Predictions of a model fitted to DFT for real and hypothetical materials (not calculations):

Compound	Space group	Method	Interband ε2 at 5 eV
BMo2Ru10Sn3Ta4	P4/mmm	ML-DFT-r2SCAN	14
V-W-Mn-Co compound VWMnCo9	R3m	ML-DFT-r2SCAN	7.5
Y-Cu-Pd-Cd compound Y3Cu2PdCd3	Pmmn	ML-DFT-r2SCAN	5.6
CaScPd2Zn2	P-3m1	ML-DFT-r2SCAN	4.6
GePb4Sc3Se8	R-3m	ML-DFT-r2SCAN	8.3
Al8La6Pd3Sn6Y	R-3m	ML-DFT-r2SCAN	8.2
yttrium zinc phosphide (YZn6P)	Pmm2	ML-DFT-r2SCAN	6.5
praseodymium palladium phosphide (Pr2Pd21P6)	Fm-3m	ML-DFT-r2SCAN	7.2
Se2Sn2Te4Ti	P-4m2	ML-r2SCAN+rVV10	9
Sr-Ag-Au compound SrAg3Au9	C2/m	ML-DFT-r2SCAN	4.7
Sr3Mg9Cu2	Immm	ML-DFT-r2SCAN	1.9
zinc platinum oxide (ZnPtO2)	R-3m	ML-r2SCAN+U	4.1
C3Hf4N	Pm-3m	ML-DFT-r2SCAN	8.5
B4N4OPt3Zr4	R-3m	ML-DFT-r2SCAN	6.6
BaLaNiGe	F-43m	ML-DFT-r2SCAN	6.4
Zr-Pd-Bi compound Zr4PdBi2	I4/mcm	ML-DFT-r2SCAN	11
hafnium zinc boride (Hf6Zn2B)	P-62m	ML-DFT-r2SCAN	7.8
Mn-Nb-Pd-Pb compound MnNbPd8Pb	C2/m	ML-DFT-r2SCAN	6.5
Th-Al-Pt compound ThAl2Pt2	I4/mmm	ML-DFT-r2SCAN	9
Au13Ga3InNb2Zn6Zr3	R-3m	ML-DFT-r2SCAN	7.9
As2ORhV4	P-3m1	ML-DFT-r2SCAN	9
CaPdSiGa2	I-4m2	ML-DFT-r2SCAN	7.4
Mg8Ta4Zn2W3Au6	R-3m	ML-DFT-r2SCAN	7.3
Sc-Mg-Pd-Al compound Sc2Mg3Pd2Al	Cm	ML-DFT-r2SCAN	6.5